At the ML-r2SCAN+rVV10 with HSE06 band edges level, N on Sb's site in Na2AuSb in Cmcm (in the growth that favours it most) (remark: further charges may be stable) shows a midgap formation energy of 2.64 eV.
According to an ML model of the study of a defect (r2SCAN, against HSE06's band edges, with one trapped carrier's self-interaction removed), a H interstitial defect in YNb₂O₅N in P1, triclinic (remark: further charges may be stable) has a defect formation energy at mid-gap under the most favorable growth conditions of 0.05 eV.
At the ML model of the study of a defect (r2SCAN, against HSE06's band edges) level, Si on Ga's site in CuGaSeS in I212121 (remark: further charges may be stable) shows a defect formation energy at mid-gap under the most favorable growth conditions of 0.62 eV.
At the ML-r2SCAN with HSE06 band edges level, a F dopant on an O site in ZrGe₂O₆ in C2/c, monoclinic (at the allowed chemical potentials that minimize its formation energy) (remark: further charges may be stable) shows a midgap formation energy of 0.19 eV.
According to ML-r2SCAN+rVV10 with HSE06 band edges, a Sn dopant on a Bi site in YBiSe₃ in P2₁/m, monoclinic (at the allowed chemical potentials that minimize its formation energy) (remark: further charges may be stable) has a midgap formation energy of 0.40 eV.
According to ML-r2SCAN with HSE06 band edges, an Ag dopant on a Sn site in ZnSnWO₆ in Pbcn, orthorhombic (at the allowed chemical potentials that minimize its formation energy) (remark: further charges may be stable) has a midgap formation energy of 2.65 eV.
According to ML-r2SCAN with HSE06 band edges, an Al dopant on a P site in W₂O₃(PO₄)₂ in P2₁/m, monoclinic (at the allowed chemical potentials that minimize its formation energy) (remark: further charges may be stable) has a midgap formation energy of 3.04 eV.
At the ML model of the study of a defect (r2SCAN, against HSE06's band edges) level, a H interstitial defect in zinc diphosphide in P2₁/c, monoclinic (remark: further charges may be stable) shows a defect formation energy at mid-gap under the most favorable growth conditions of 1.74 eV.